A fitted model's guesses for real and hypothetical materials (not calculations)

Crystal	Symmetry	Case	Theory	Remark	Result
BiFeO₃	R3c	Fe–Bi antisite pair, charge: 0	ML-DFT (r2SCAN)	-	ΔE for site exchange of a nearby atom pair 3.03 eV
Y2PdF8	C2/m	-	ML-r2SCAN+rVV10	-	shear modulus 34.8 GPa
CaZn5Ge2	Immm	(121) surface	ML-DFT (LDA)	-	workfunction 4.35 eV
In₂O₃(110) covered by rhombohedral Al₂O₃(01-12)	-	-	ML-r2SCAN+rVV10 with HSE06 band edges	-	VBO (Al₂O₃ relative to In₂O₃) -0.35 eV
melt-quenched amorphous silicon-antimony-tellurium-sulfur (17 at.% Si, 44 at.% Sb, 26 at.% Te and 13 at.% S)	-	-	ML-r2SCAN+rVV10	a learned potential made the glass	volumetric mass density 4.95 g/cm³
Lu₁₇Al₆CrO₃₆	P1	-	ML-DFT (r2SCAN)	-	electronic contribution to the dielectric constant 3.87
Hf₂Ag	I4/mmm	neutral hafnium vacancy, Hf-rich	ML-DFT (r2SCAN)	-	E_f 3.02 eV
monolayer WS2 on IrO2(110)	-	-	ML-r2SCAN+rVV10	-	work of separation without relaxation 0.55 J/m²
Pd₉Cu₂Sb	P4/mmm	-	ML-DFT (r2SCAN)	-	shear modulus 41.8 GPa
Th₂AlGe₂	Immm	-	ML-DFT (r2SCAN)	-	bulk modulus B 97 GPa
Ca₂Cd₂P₂Se	R-3m	-	ML-DFT (r2SCAN)	-	ΔEf -1.19 eV/atom
1L-SnO/Al(110) interface	-	-	ML-r2SCAN+rVV10 with HSE06 band edges	this method failed a lab check	barrier height ΦBn 1.63 eV
1L-PbI₂/ZrTe₂ interface	-	-	ML-r2SCAN+rVV10	-	work of separation without relaxation 0.20 J/m²
CoPt(001)/Cu₂HgGeS₄(001)	-	-	ML-r2SCAN+rVV10 with HSE06 band edges	this method failed a lab check	barrier height ΦBn 0.39 eV
AlTi₄Co₃	P-3c1	(10-11) surface plane	ML-RPBE	-	*CH₃ adsorption energy ΔE from RPBE 0.00 eV
SrCa7Sn2Te10	R3	(02-21) surface	ML-r2SCAN+rVV10	-	surface energy 0.53 J/m²